Estimated by a model fitted to DFT

## Pm-3m ZrRh3(111) on Fm-3m potassium iodide (110)
ML-r²SCAN+rVV10 results
remark: this method failed a lab check: work of separation
work of separation: 0.8 J/m²

## P6_3mc aluminum nitride (0001)B on 6H silicon carbide (0001)B
ML-r²SCAN+rVV10 results
work of separation: 4.1 J/m²

## P4_2/mnm tantalum dioxide (110) on Fm-3m cesium tellurium bromide (100)
ML-r²SCAN+rVV10 results
remark: this method failed a lab check: work of separation
work of separation: 0.61 J/m²

## P-62m palladium silicide (10-10) on Fm-3m zirconia(110)
ML-r²SCAN+rVV10 results
remark: this method failed a lab check: work of separation
work of separation: 1.64 J/m²

## P2_13 PtAl(110) on R-3m PtCoO2(01-12)
ML-r²SCAN+rVV10 results
work of separation: 2.31 J/m²

## Pm-3m RuAl(100) on I4/mmm SrGa4(112)
ML-r²SCAN+rVV10 results
work of separation: 4.16 J/m²

## Fm-3m Th(111) on Fm-3m HfO2(111)
ML-r²SCAN+rVV10 results
remark: this method failed a lab check: work of separation
work of separation: 1.94 J/m²

## Fm-3m tantalum carbide (100) on R-3m HgIn(11-20)
ML-r²SCAN+rVV10 results
work of separation: 1.16 J/m²

## Cmce cobalt digermanide (110) on R-3m boron subarsenide (0001)
ML-r²SCAN+rVV10 results
remark: this method failed a lab check: work of separation
work of separation: 3.25 J/m²

## P-3m1 lanthanum oxysulfide (0001) on P6_3mc lead iodide (0001)
ML-r²SCAN+rVV10 results
work of separation: 0.21 J/m²

## Pm-3m YAg(110) on Fm-3m holmium monosulfide (100)
ML-r²SCAN+rVV10 results
work of separation: 1.41 J/m²

## Fd-3m YPt2(110) on Cc Cu2SiSe3(010)
ML-r²SCAN+rVV10 results
remark: this method failed a lab check: work of separation
work of separation: 1.97 J/m²